Provenance: each value below was estimated by a machine-learned model emulating the named method, and none was calculated or measured. Some random noise has been added.

What does ML-predicted r2SCAN give for the segregation energy of an extra Cu atom between lattice sites at an interface site in the Yb3Ge5 (AlB2 type with ordered vacancies)/SiGe(001) stack (remark: an idealized interface)? -2.5 eV.
For reference, the ML-predicted r2SCAN segregation energy per atom (most stable interface position minus a position inside the semiconductor) for C at a site normally held by Si at the plane of contact between Zr5Ge3 (Mn5Si3 type) and SiGe(001) (remark: an idealized interface) is -1.6 eV.
Method: ML-predicted r2SCAN; property: dopant segregation energy (positive if the dopant prefers the semiconductor interior to every interface site); structure: an extra Nb atom between lattice sites at the interface of Hf2Cu on Si(110) (remark: an idealized interface); value: -1.9 eV.
Property: segregation energy (final minus initial energy as the dopant leaves the semiconductor interior for the best interface site); system: B on the Si sublattice placed at the V3Ge-on-Si(111) interface (remark: an idealized interface); ML-predicted r2SCAN value: -1.2 eV.
In this work, the segregation energy (dopant energy at the best interface site minus that inside the semiconductor) for vanadium at an interstitial site at the interface of Si(111) with an overlayer of La (remark: an idealized interface) at the ML-predicted r2SCAN level is -0.9 eV.
The entry for Al occupying one Si site at an interface site in the RhO2/Si(110) stack (remark: an idealized interface) records the ML-predicted r2SCAN solute segregation energy (energy with the dopant at its preferred interface site less that with it in the semiconductor) as -0.95 eV.
As for one P atom in place of a host Ge atom in the interfacial region of FeGe (FeSi type)/Ge(110) (remark: an idealized interface), the segregation energy per atom (most stable interface position minus a position inside the semiconductor) with ML-predicted r2SCAN comes out at -1.6 eV.
This section concerns an interstitial Ta atom placed at the Bi-on-Ge(001) interface (remark: an idealized interface), whose bulk-to-interface transfer energy (dopant energy at the best interface site minus that in the semiconductor) in ML-predicted r2SCAN is about -0.95 eV.
Q: What is the ML-predicted r2SCAN segregation energy (best interface site versus semiconductor bulk, negative values favour pile-up) for amorphous Lu0.8Nb0.2O1.7 on Ge(001) with an interstitial C atom at the interface (remark: an idealized interface; a learned potential made the glass)? A: about -1.86 eV.
At the ML-predicted r2SCAN level, the best-site segregation energy for an extra Sc atom between lattice sites at the interface of Si(001) with an overlayer of Ir (remark: an idealized interface) is about -3.55 eV.
If ML-predicted r2SCAN is used for a substitutional C atom at the boundary between Ge(001) and a film of TiAl2 (remark: an idealized interface), the resulting energy of segregation (dopant at the optimal interface site minus dopant in the semiconductor) is -2.0 eV.
The table lists the ML-predicted r2SCAN best-site segregation energy for one C atom in an interstitial position at the SiGe(110) face beneath a layer of NbSi2 (remark: an idealized interface) as -1.2 eV.
In this work, the interfacial segregation energy for Na (bcc) on SiGe(001) with a single Na interstitial at the interface (remark: an idealized interface) at the ML-predicted r2SCAN level is -1.30 eV.
ML-predicted r2SCAN | the Cr/Si(001) heterointerface hosting an interstitial H atom (remark: an idealized interface) | best-site segregation energy | -1.0 eV
For the dopant segregation energy (best interface site relative to the semiconductor interior, negative if the interface is preferred) for an interstitial F atom in the interfacial region of NiGe/Ge(001) (remark: an idealized interface), the ML-predicted r2SCAN value is about -0.58 eV.
The ML-predicted r2SCAN functional places the best-site segregation energy for the Bi (arsenic type)/Ge(111) heterointerface hosting Pt at an interstitial site (remark: an idealized interface) at -1.1 eV.
Density functional theory with ML-predicted r2SCAN puts the interface segregation energy (lowest-energy interface site minus semiconductor bulk site) for a substitutional Mg atom at the plane of contact between PtAl2 and Ge(001) (remark: an idealized interface) at -1.8 eV.
